A fitted model's guesses for known or invented materials:

With ML-r²SCAN+rVV10, we obtain for CsUTiTe5 (space group Pmma) a current spin polarization of -46 %. With ML-r²SCAN+rVV10, we obtain for FeTaTi2S10 (space group Pm) a current spin polarization of 7 %. Calculations on ScMo3 (space group Immm) with ML-r2SCAN yield a current spin polarization of 2 %. With ML-r2SCAN, we obtain for TiCeCu2P2 (space group P-3m1) a current spin polarization of -20 %. With ML-r2SCAN, we obtain for CuAg6Pd6Rh2 (space group I-43m) a current spin polarization of 30 %. With ML-r2SCAN, we obtain for LaY3Al6Ni3 (space group Cm) a current spin polarization of 9 %. Calculations on BaLa2Co (space group R3m) with ML-r2SCAN yield a current spin polarization of 3 %. Calculations on Mn2Co2NiRhIn2 (space group P-4m2) with ML-r2SCAN yield a current spin polarization of 62 %. With ML-r2SCAN, we obtain for PtRuIrV (space group F-43m) a current spin polarization of 12 %. With ML-r2SCAN, we obtain for Pt2FeIn (space group P4/mmm) a current spin polarization of 36 %. With ML-r2SCAN, we obtain for Pr2MnFe (space group Fm-3m) (remark: 4f moments left out) a current spin polarization of 22 %. Calculations on V6C2N (space group P-3m1) with ML-r2SCAN yield a current spin polarization of -6 %. With ML-r2SCAN, we obtain for Sr3Y3Ti5MnFe30 (space group C2/m) a current spin polarization of 53 %. Calculations on V6Zn5Sb (space group Pm) with ML-r2SCAN yield a current spin polarization of 6 %. Calculations on Sr18Cu2NiBi4Sb2 (space group Cmc21) with ML-r²SCAN+rVV10 yield a current spin polarization of 18 %. Calculations on Hf3Ir7Si4 (space group C2/m) with ML-r2SCAN yield a current spin polarization of 7 %. Calculations on Ti2Ni5Pt4 (space group P-1) with ML-r2SCAN yield a current spin polarization of 20 %. Calculations on Mn3Fe3Ni9Pd4Pt9 (space group P4/nmm) with ML-r2SCAN yield a current spin polarization of 60 %. Calculations on NbNi3 (space group P63/mmc) with ML-r2SCAN yield a current spin polarization of 4 %. Calculations on Sc3Ru4Sn (space group R-3m) with ML-r2SCAN yield a current spin polarization of 2 %. With ML-r²SCAN+U, we obtain for LaNiO3 (space group I4/mcm) a current spin polarization of 100 %. With ML-r2SCAN, we obtain for Mg9Ti6Cu3NO14 (space group Pm-3m) a current spin polarization of -12 %. With ML-r2SCAN, we obtain for La10YCoGe2 (space group C2/m) a current spin polarization of 2 %. Calculations on Ta6FePd (space group P4/mmm) with ML-r2SCAN yield a current spin polarization of -2 %.